The numbers that follow are not calculations or measurements: all are machine-learned estimates of what the specified method would give. Some random noise has been added.

The table lists the surrogate HSE06 binding energy (separated minus paired, all defects neutral) for one Ga atom in place of a host Si atom and Te on a host lattice site on neighbouring sites in Si (Fd-3m) as 2.0 eV.
We consider the TeCV complex in Si, for which the surrogate HSE06 total binding energy (fully separated minus clustered, neutral charge states throughout) is about 3.89 eV.
Entry for the Cu_i defect and an extra Cr atom between lattice sites side by side in SiGe (F-43m): surrogate HSE06 pair binding energy (energy of the isolated neutral defects minus that of the neutral pair) = 0.3 eV.
Note that the surrogate HSE06 defect binding energy (pair and separate parts all uncharged, positive means bound) for interstitial Co immediately neighbouring the Cd-on-Ge substitution in Ge (Fd-3m) is 0.89 eV.
With the surrogate HSE06 functional, the neutral-pair binding energy for a substitutional Se atom in the first coordination shell of the Cl_i defect in silicon works out to 1.8 eV.
Entry for the dopant-decorated vacancy TeN3V in germanium: surrogate HSE06 total binding energy (neutral cluster relative to all its separate neutral parts, positive if bound) = about 7.91 eV.
Turning to a single Mg2ZnV defect in germanium, the surrogate HSE06 total binding energy (energy released on assembling the neutral cluster from isolated neutral defects) amounts to 3.73 eV.
Entry for B at an interstitial site added to a dopant-vacancy complex of composition SbV in germanium: surrogate HSE06 capture energy (drop in energy on adding one neutral interstitial to the neutral cluster) = about 5.31 eV.
We consider the N3BV complex in silicon, for which the surrogate HSE06 total binding energy (fully separated minus clustered, neutral charge states throughout) is 8.59 eV.
Within the surrogate HSE06 approximation, the pair binding energy (neutral charge states, negative if unbound) for substitutional Al on the Ge site and Te at a site normally held by Ge side by side in germanium takes the value 1.63 eV.
Question: For Sc at an interstitial site as a nearest neighbour of one Pt atom in place of a host Si atom in SiGe (remark: all defects neutral), what is the pair binding energy in surrogate HSE06? Answer: 2.0 eV.
